Estimates for ideal, clean interfaces

| formula | theory | remark | W_sep [J m-2] |
|---|---|---|---|
| tetragonal Ni3P(100) with a B2 TbMg(110) overlayer | ML-estimated r2SCAN+rVV10 | - | 3.3 |
| tetragonal ThOTe(001) with a hexagonal MnAs(10-10) overlayer | ML-estimated r2SCAN+rVV10 | this method failed a lab check: work of separation | 0.4 |
| Fm-3m Ca(100) on Fm-3m LiF(100) | ML-estimated r2SCAN+rVV10 | this method failed a lab check: work of separation | 0.4 |
| I41md NbAs(101) on Cmmm Nb5B6(010) | ML-estimated r2SCAN+rVV10 | - | 3.7 |
| cubic LuRh2(111) with a cubic TbHg(100) overlayer | ML-estimated r2SCAN+rVV10 | - | 3.7 |
| hexagonal MnSb(10-10) with an orthorhombic IrSi(010) overlayer | ML-estimated r2SCAN+rVV10 | - | 2.2 |
| tetragonal Pt3Ge(101) with a hexagonal SrPd5(0001) overlayer | ML-estimated r2SCAN+rVV10 | - | 3.5 |
| cubic PbS(100) with an orthorhombic TlI(111) overlayer | ML-estimated r2SCAN+rVV10 | - | 0.4 |
| tetragonal HfSiS(001) with a fcc Pd(111) overlayer | ML-estimated r2SCAN+rVV10 | - | 1.9 |
| trigonal PtSe2(0001) with an AuCu3-type TmIn3(100) overlayer | ML-estimated r2SCAN+rVV10 | - | 1.3 |
| Cmcm ZrGe2(021) on P63/m Nb3S4(10-10) | ML-estimated r2SCAN+rVV10 | - | 1.7 |
| hexagonal Nb2GaC(0001) with a tetragonal Mo5Si3(101) overlayer | ML-estimated r2SCAN+rVV10 | - | 4.7 |
| Fd-3m LiGa(111) on Fm-3m La(111) | ML-estimated r2SCAN+rVV10 | - | 1.5 |
| Pm-3m HfRu(110) on Im-3m V(110) | ML-estimated r2SCAN+rVV10 | - | 4.7 |
| hexagonal Cr2AlC(0001) with a monoclinic CuAl(10-1) overlayer | ML-estimated r2SCAN+rVV10 | - | 4 |
| film of Mg(0001) on Ta-terminated Ta2AlC(0001) | ML-estimated r2SCAN+rVV10 | this method has passed no lab check, and failed one on pairs that react | 3.1 |